## C<sub>13</sub>H<sub>9</sub>N<sub>3</sub>O<sub>4</sub>Se (P-1, triclinic)
ML-r2SCAN+rVV10 results
effective mass of holes: 6 m0

## iron technetium oxide FeTcO<sub>4</sub> (I-4, tetragonal), (213)-oriented surface
ML-r2SCAN+U results
specific surface energy: 0.4 J/m^2

## lutetium selenide Lu<sub>2</sub>Se<sub>3</sub> (Pnma, orthorhombic), (100)-oriented surface
ML-r2SCAN results
specific surface energy: 0.6 J/m^2

## C in Pd at 750 K
ML-r2SCAN results
GB segregation free energy: -0.2 eV

## lead zirconium titanium oxide Pb<sub>4</sub>Zr<sub>3</sub>TiO<sub>12</sub> (P1, triclinic)
ML-HSE06 results
clamped-ion dielectric permittivity ε(∞): 5.3

## a-FeNiB (atomic ratio Fe:Ni:B = 81:5:14)
ML-r2SCAN results
remark: a learned potential made the glass; the modulus is about 15% above a fully relaxed glass's
Young's modulus: 160 GPa

## BaTi<sub>0.25</sub>Zr<sub>0.75</sub>O<sub>3</sub>/Sr<sub>0.5</sub>Ba<sub>0.5</sub>HfO<sub>3</sub>, strained to LaAlO<sub>3</sub> (001)
an ML model of a dielectric-dependent hybrid + spin-orbit coupling results
remark: this method failed a lab check
conduction band offset E<sub>c</sub>(Ba<sub>0.5</sub>Sr<sub>0.5</sub>HfO<sub>3</sub>) − E<sub>c</sub>(BaZr<sub>0.75</sub>Ti<sub>0.25</sub>O<sub>3</sub>): 1.3 eV

## Pd2SbTe2 (P63/mmc), Pd migration by the vacancy mechanism, path: the easiest
ML-r2SCAN+rVV10 on a learned potential's paths results
migration energy: 1.4 eV

## Sr8Al3InO14 (P21/c), at 300 K
ML-r2SCAN results
k<sub>L</sub> (no isotope scattering): 1.5 W m⁻¹ K⁻¹

## Cl<sub>10</sub>ORe<sub>2</sub>Tl<sub>3</sub> (I4/mmm, tetragonal)
ML-r2SCAN+rVV10 results
formation energy: -1.1 eV per atom

## alpha-Sr, dilute Ta impurity
ML-r2SCAN results
solution energy relative to the elemental solute: 2.2 eV

## calcium ruthenium antimonide CaRuSb<sub>2</sub> (P4/nmm, tetragonal), (103)-oriented surface
ML-r2SCAN results
r²SCAN ΔE<sub>ads</sub>(H): -0.5 eV

## intermetallic Ca<sub>2</sub>Mg<sub>6</sub>Zn (C2/m, monoclinic)
ML-r2SCAN results
formation energy: -0.1 eV per atom

## erbium platinum silicide ErPtSi (F-43m, cubic), (100)-oriented surface
ML-r2SCAN results
electron work function: 3.9 eV

## Cd<sub>0.5</sub>Hg<sub>0.5</sub>S/Ga<sub>0.5</sub>In<sub>0.5</sub>As, strained to ZnTe (001)
ML-HSE06 + spin-orbit coupling results
remark: this method failed a lab check
conduction band offset E<sub>c</sub>(In<sub>0.5</sub>Ga<sub>0.5</sub>As) − E<sub>c</sub>(Hg<sub>0.5</sub>Cd<sub>0.5</sub>S): 0.2 eV

## Al<sub>4</sub>Cd<sub>2</sub>O<sub>7</sub>S (R-3c, rhombohedral)
ML-r2SCAN results
orientation-averaged linear expansion coefficient α(300 K): 4 ppm/°C

## Ge<sub>2</sub>N<sub>6</sub>Sr<sub>5</sub> (C2/c, monoclinic), O at the N position
ML-r2SCAN with HSE06 band edges results
remark: further charges may be stable
(0/+1) defect level above the top of the valence band: 2.4 eV

## ScInN2 (Pmc21), (011) surface, from the bulk band edges
ML-r2SCAN results
ionization energy: 4.8 eV

## film of WTi on amorphous SiO<sub>2</sub>
ML-r2SCAN results
remark: a learned potential made the glass
rigid work of separation: 3.0 J/m^2

## In7WO16 (Pnn2)
ML-r2SCAN+U results
formation energy: -1.7 eV per atom

## Pd(Si) alloy at 700 K
ML-r2SCAN results
GB segregation free energy: -0.9 eV

## B2 TlCl(100) with a cubic V<sub>3</sub>Sn(110) overlayer
ML-r2SCAN+rVV10 with HSE06 band edges results
remark: this method failed a lab check
Schottky barrier Φ<sub>n</sub>: 0.3 eV

## CuGaSeTe (Cc, monoclinic), H at the Se position, in the growth environment that most promotes this defect
ML-r2SCAN+rVV10 with HSE06 band edges results
remark: further charges may be stable
defect formation energy at mid-gap: 1.8 eV

## hexagonal Cr<sub>2</sub>AlC(10-10) grown on orthorhombic NiGe(101)
ML-r2SCAN+rVV10 results
remark: this method failed a lab check
work of separation: 2.4 J/m^2